Estimated by a model fitted to DFT

Task: estimate the ML-estimated r2SCAN+rVV10 result for P63/mmc MoTe2(0001) on P63mc AlN(0001)B.
Answer: work per unit area to separate the interface into two free surfaces 0.54 J/m^2